orthorhombic Ba6ScIn3Fe2O15 (Pnma) by ML-HSE06 hybrid DFT → birefringence δ 0.025
monoclinic Sm2NiGeO6 (P21/c) by ML-HSE06 hybrid DFT → birefringence δ 0.037
orthorhombic AgAlSeO (I212121) by ML-r2SCAN meta-GGA → birefringence δ 0.083
cubic Ba2NaSr2B3N6 (Im-3m) by ML-HSE06 hybrid DFT → birefringence δ 0.022
monoclinic Ca2NiNb2O8 (C2/c) by ML-HSE06, on the structure from r²SCAN+U, of the electrons alone, at long wavelengths → birefringence δ 0.072
monoclinic HfWO4 (C2/m) by ML-HSE06 hybrid DFT → birefringence δ 0.361
Co2HfSnO6 (Pmn21) by ML-PBEsol+U → birefringence δ 0.064
FeAlNb2O8 (P-1) by ML-HSE06, on the structure from r²SCAN+U, of the electrons alone, at long wavelengths → birefringence δ 0.135